Predictions of a model fitted to DFT for possibly hypothetical materials (not calculations)

Formula, Symmetry, Functional, Rms Fermi velocity [×10⁵ m/s]
TiCr3Sn2Mo2, "P3m1, No. 156", ML-DFT-r2SCAN, 2.69
CaAu2ZnSn2, P-3m1, ML-DFT-r2SCAN, 8.7
Mg5Ga2Bi, "P63/mmc, No. 194", ML-DFT-r2SCAN, 7.01
Al2Cr6GaN6, "Cmmm, No. 65", ML-DFT-r2SCAN, 2.60
CaPtPdAl5, "Imm2, No. 44", ML-DFT-r2SCAN, 7.9
CaTa2C2, "Fddd, No. 70", ML-DFT-r2SCAN, 4.04
LaMgMn8Al4Fe2, "Fmm2, No. 42", ML-DFT-r2SCAN, 1.84
Sc4Pd3Al, "P4/mmm, No. 123", ML-DFT-r2SCAN, 5.20